ML-r²SCAN+rVV10 gives Mo<sub>2</sub>B(001) grown on MoO<sub>3</sub>(100) (remark: this method failed a lab check) a work of interfacial separation of 2.83 J/m^2.
ML-r²SCAN+rVV10 predicts that R-3m CuGaO2(01-12) on P-3m1 SnSe2(0001) (remark: this method failed a lab check) has a work of interfacial separation of 0.50 J/m^2.
ML-r²SCAN+rVV10 gives Fd-3m CoAl2O4(111) on I-42m Cu2BeSnTe4(001) (remark: this method failed a lab check) a work of interfacial separation of 0.92 J/m^2.
ML-r²SCAN+rVV10 gives LuPd(110) grown on MoSi<sub>2</sub>(001) (remark: this method failed a lab check) a work of interfacial separation of 3.04 J/m^2.
ML-r²SCAN+rVV10 gives Ia-3 Lu2O3(100) on Fd-3m YRh2(100) (remark: this method failed a lab check) a work of interfacial separation of 2.69 J/m^2.
ML-r²SCAN+rVV10 gives monoclinic MoO<sub>2</sub>(10-1) grown on GaAsO<sub>4</sub>(01-12) (remark: this method failed a lab check) a work of interfacial separation of 1.40 J/m^2.
ML-r²SCAN+rVV10 gives Na<sub>3</sub>P(0001) grown on SnO(001) (remark: this method failed a lab check) a work of interfacial separation of 0.28 J/m^2.
ML-r²SCAN+rVV10 gives Co<sub>2</sub>MnSi(110) grown on CuInS<sub>2</sub>(110) (remark: this method failed a lab check) a work of interfacial separation of 1.81 J/m^2.